Task: estimate the ML-r2SCAN+rVV10 result for Rh12Li5SrNa5 [P-3m1, trigonal].
Answer: magnetic moment 0.001 μB per atom

Q: What does ML-r2SCAN+U give for Ni2Ag2B12O21 [C2/c, monoclinic]?
A: The magnetic moment is 0.002 μB per atom.